Neural-network predictions (not simulated directly).

When Pnma Ni2Si(001) on P-3m1 ZrSe2(0001) is calculated with ML-r2SCAN+rVV10 with HSE06 band edges (remark: this method failed a lab check), the barrier height ΦBn is 0.16 eV.
When cubic scandium monosulfide (100)/cubic boron phosphide (110) is calculated with ML-r2SCAN+rVV10 with HSE06 band edges (remark: this method failed a lab check), the barrier height ΦBn is 1.40 eV.
When orthorhombic Ag3Sn (001)/orthorhombic Ba2ZnAs2 (010) is calculated with ML-r2SCAN+rVV10 with HSE06 band edges (remark: this method failed a lab check), the barrier height ΦBn is 0.48 eV.
We ran ML-r2SCAN+rVV10 with HSE06 band edges on fcc nickel (110)/orthorhombic Sr3Sn2O7 (001), lattice match 2 (remark: this method failed a lab check) and found that its barrier height ΦBn is 0.82 eV.
We ran ML-r2SCAN+rVV10 with HSE06 band edges on tetragonal Nb5Se4 (110)/silica (110) [I-42d], lattice match 2 (remark: this method failed a lab check) and found that its barrier height ΦBn is 2.79 eV.
We ran ML-r2SCAN+rVV10 with HSE06 band edges on titanium disilicide (010) [Cmcm]/orthorhombic barium magnesium fluoride (010) (remark: this method failed a lab check) and found that its barrier height ΦBn is 1.80 eV.
We ran ML-r2SCAN+rVV10 with HSE06 band edges on CsCl-type NdZn (110)/cubic scandium oxide (110) (remark: this method failed a lab check; 4f levels left out) and found that its barrier height ΦBn is 1.09 eV.
We ran ML-r2SCAN+rVV10 with HSE06 band edges on Im-3m Li(100) on P-6m2 InSe(0001) (remark: this method failed a lab check) and found that its barrier height ΦBn is 0.48 eV.
When Pnma NiSi(001) on Pnma InSbS3(001) is calculated with ML-r2SCAN+rVV10 with HSE06 band edges (remark: this method failed a lab check), the barrier height ΦBn is 0.39 eV.
When fcc platinum (100)/cubic cesium lead fluoride (100) is calculated with ML-r2SCAN+rVV10 with HSE06 band edges (remark: this method failed a lab check), the barrier height ΦBn is 2.43 eV.
We ran ML-r2SCAN+rVV10 with HSE06 band edges on Fm-3m Au(110) on P-3m1 CaMg2As2(0001), fit 2 (remark: this method failed a lab check) and found that its barrier height ΦBn is 1.15 eV.
We ran ML-r2SCAN+rVV10 with HSE06 band edges on Pm-3m TmIn3(100) on Fm-3m Na2Te(111) (remark: this method failed a lab check; 4f levels left out) and found that its barrier height ΦBn is 0.35 eV.
When fcc platinum (111)/cubic carbon (100) is calculated with ML-r2SCAN+rVV10 with HSE06 band edges (remark: this method failed a lab check), the barrier height ΦBn is 4.33 eV.
We ran ML-r2SCAN+rVV10 with HSE06 band edges on D022 NbGa3 (001)/orthorhombic indium monosulfide (010), lattice match 2 (remark: this method failed a lab check) and found that its barrier height ΦBn is 0.74 eV.
When Fm-3m Al(100) on Ia-3 Gd2O3(110) is calculated with ML-r2SCAN+rVV10 with HSE06 band edges (remark: this method failed a lab check; 4f levels left out), the barrier height ΦBn is 1.13 eV.
When Fm-3m NbN(100) on Pc Ag2ZnSiS4(010) is calculated with ML-r2SCAN+rVV10 with HSE06 band edges (remark: this method failed a lab check), the barrier height ΦBn is 0.84 eV.
When monoclinic Ni3Sn4 (100)/trigonal hafnium disulfide (0001) is calculated with ML-r2SCAN+rVV10 with HSE06 band edges (remark: this method failed a lab check), the barrier height ΦBn is 0.27 eV.
We ran ML-r2SCAN+rVV10 with HSE06 band edges on cubic cobalt disilicide (111)/hafnium germanate (101) [I41/amd] (remark: this method failed a lab check) and found that its barrier height ΦBn is 2.14 eV.
When tetragonal Ti5Si4 (100)/hexagonal molybdenum disulfide (0001) is calculated with ML-r2SCAN+rVV10 with HSE06 band edges (remark: this method failed a lab check), the barrier height ΦBn is 0.59 eV.
We ran ML-r2SCAN+rVV10 with HSE06 band edges on orthorhombic Ru5Si3 (010)/cubic dysprosium oxide (110), lattice match 2 (remark: this method failed a lab check; 4f levels left out) and found that its barrier height ΦBn is 1.99 eV.
When monoclinic Ni3Sn4 (100)/cubic zinc sulfide (110) is calculated with ML-r2SCAN+rVV10 with HSE06 band edges (remark: this method failed a lab check), the barrier height ΦBn is 1.58 eV.
When Fm-3m Cu(110) on R-3c Ga2O3(0001) is calculated with ML-r2SCAN+rVV10 with HSE06 band edges (remark: this method failed a lab check), the barrier height ΦBn is 1.37 eV.
When hexagonal Hf5Al3N (10-10)/cubic zinc sulfide (111)A, lattice match 3 is calculated with ML-r2SCAN+rVV10 with HSE06 band edges (remark: this method failed a lab check), the barrier height ΦBn is 1.05 eV.
When tetragonal tantalum phosphide (101)/tetragonal AlGaAs2 (100) [zincblende (110)] is calculated with ML-r2SCAN+rVV10 with HSE06 band edges (remark: this method failed a lab check), the barrier height ΦBn is 0.79 eV.